Within ML-r2SCAN+rVV10 shifted to the HSE06 gap, YTlSiSe4 (P21) is found to have an ideal solar cell efficiency η (thickness L = 0.5 μm, direct absorption) of 4.5 %.

A Eu dopant on a Ca site (EuCa) in MgCa2O3 (P-3m1) (in the growth limit that most favours this defect) was studied in ML-r2SCAN with HSE06 band edges (remark: further charges may be stable), where its defect formation energy at the valence band maximum (q = 0) equals 0.61 eV.

Within ML-r²SCAN, Au6PtSc2 (C2/m) is found to have a modulus of elasticity in tension of 109 GPa.

Within ML-r²SCAN, SrB2O5H2 (P21/c) is found to have an αh of 10.1.

Al2Si4O12 (P-1) was studied in ML-HSE06, where its high-frequency polarizability α∞ equals 9.8 Å³ per formula unit.

Within ML-r²SCAN, Cu4Ge2Ca5 (P2/m) is found to have a visible light transmittance of a 10 nm film of 35.9 %.

Within ML-r²SCAN, CuSc6MgC2S4 (P42/mmc) is found to have an imaginary dielectric function ε2 (interband only) at 1.5 eV of 7.5.

VAu5Al (P4/mmm) was studied in ML-r²SCAN, where its shear sound velocity equals 1.55 km s⁻¹.

Within ML-r2SCAN with spin–orbit coupling, SnLa2CaO6 (R3m) is found to have a conduction-band spin splitting of 0.0 meV.

HfNi5Sb2 (Immm) was studied in ML-r²SCAN, where its imaginary dielectric function ε2 (interband only) at 2 eV equals 15.4.

amorphous Fe64Nb8P28 (at.%) was studied in ML-r²SCAN (remark: a learned potential made the glass), where its average bond length equals 2.578 Å.

Within ML-r2SCAN+rVV10 shifted to the HSE06 gap, C7H5CdN3Se2 (P21/c) is found to have an ideal solar cell efficiency η (thickness L = 0.5 μm, direct absorption) of 1.2 %.

K2PoCl2O4 (I4/mmm) was studied in ML-r2SCAN shifted to the HSE06 gap, where its predicted offset of the absorption onset above the band gap equals 0.715 eV.

Within ML-r²SCAN, Ba4PF5 (Immm) is found to have a maximum phonon frequency of 344 1/cm.

Zn11Mg3O14 (P3) was studied in ML-r2SCAN with spin–orbit coupling, where its energy separation of the spin-split valence bands equals 0.03 meV.

Pd4Ca3As (R-3m) was studied in ML-r²SCAN, where its C11 equals 118 GPa.